Task: estimate the ML-r²SCAN+rVV10 result for IrBrF$_5$ (space group C2/c, #15).
Answer: hole effective mass along c 1.86 m₀

Q: What does ML-r2SCAN give for CaRu$_2$O$_6$ (space group P$\bar{3}$1m, #162)?
A: The hole effective mass along c is 5.6 m₀.

Task: estimate the ML-r2SCAN result for Tl$_2$Hg$_4$S$_3$ (space group Pmmn, #59).
Answer: hole effective mass along c 0.72 m₀

Task: estimate the ML-r2SCAN result for YSc(AsO4)2 (space group I-4m2).
Answer: hole effective mass along c 6.5 m₀

Task: estimate the ML-r²SCAN+rVV10 result for In$_2$P$_2$S$_6$ (space group R3, #146).
Answer: hole effective mass along c 2.44 m₀

Q: What does ML-r2SCAN give for AgYS$_2$ (space group P3m1, #156)?
A: The hole effective mass along c is 0.80 m₀.

Q: What does ML-r2SCAN give for K$_2$In$_2$O(OH)$_6$ (space group P$\bar{1}$, #2)?
A: The hole effective mass along c is 8.1 m₀.

Q: What does ML-r²SCAN+rVV10 give for Na6Li9Nb2V3S20 (space group P21/c)?
A: The hole effective mass along c is 2.48 m₀.

Task: estimate the ML-r²SCAN+rVV10 result for aluminum monotelluride (space group P$\bar{6}$m2, #187).
Answer: hole effective mass along c 0.181 m₀

Q: What does ML-r2SCAN give for Ca2RhNbO6 (space group P63/mmc)?
A: The hole effective mass along c is 2.94 m₀.

Task: estimate the ML-r²SCAN+U result for Cs$_2$Zn(CO$_3$)$_2$ (space group R$\bar{3}$m, #166).
Answer: hole effective mass along c 19.0 m₀

Task: estimate the ML-r2SCAN result for Ag$_5$VS$_4$Cl$_2$ (space group Amm2, #38).
Answer: hole effective mass along c 1.40 m₀

Task: estimate the ML-r²SCAN+U result for MnAlO$_3$ (space group P6$_3$cm, #185).
Answer: hole effective mass along c 8.1 m₀

Q: What does ML-r²SCAN+U give for Pb$_2$ZnNiO$_6$ (space group R3, #146)?
A: The hole effective mass along c is 5.9 m₀.

Task: estimate the ML-r2SCAN result for CaGeSi$_3$O$_9$ (space group P$\bar{6}$c2, #188).
Answer: hole effective mass along c 1.27 m₀

Task: estimate the ML-r²SCAN+rVV10 result for CaAlSnTe$_3$ (space group R3, #146).
Answer: hole effective mass along c 1.10 m₀

Q: What does ML-r2SCAN give for BaBi2GeO6 (space group R3)?
A: The hole effective mass along c is 5.0 m₀.

Task: estimate the ML-r2SCAN result for Li$_2$SrSnS$_4$ (space group I$\bar{4}$2m, #121).
Answer: hole effective mass along c 1.36 m₀

Task: estimate the ML-r²SCAN+rVV10 result for CrC$_3$N$_3$H$_6$Si$_6$ (space group R$\bar{3}$, #148).
Answer: hole effective mass along c 8.3 m₀

Q: What does ML-r²SCAN+rVV10 give for K$_{14}$YTl$_8$In$_7$I$_{28}$Br$_4$ (space group P$\bar{1}$, #2)?
A: The hole effective mass along c is 1.85 m₀.

Q: What does ML-r²SCAN+rVV10 give for BaSrSSe (space group R3m, #160)?
A: The hole effective mass along c is 0.90 m₀.

Q: What does ML-r2SCAN give for Li$_2$ZnGeSe$_2$S$_2$ (space group Pmn2$_1$, #31)?
A: The hole effective mass along c is 1.54 m₀.

Q: What does ML-r2SCAN give for SrMgTi2N4 (space group P4mm)?
A: The hole effective mass along c is 2.57 m₀.

Q: What does ML-r²SCAN+rVV10 give for TiOBrCl (space group Imm2, #44)?
A: The hole effective mass along c is 2.61 m₀.